At the ML-r2SCAN+U+rVV10 level, rubidium lithium manganese chloride (Rb3Li3MnCl8) [R-3m] shows a density of states effective mass of holes of 6.3 mₑ.

According to ML-r2SCAN+rVV10, tantalum vanadium oxide (Ta2V4O9) [R-3c] has a density of states effective mass of holes of 12.1 mₑ.

According to ML-DFT (r2SCAN), magnesium cadmium zinc sulfide (MgCdZn2S4) [P-4m2] has a density of states effective mass of holes of 2.17 mₑ.

According to ML-DFT (r2SCAN), RaTcH6 [R-3m] has a density of states effective mass of holes of 12.3 mₑ.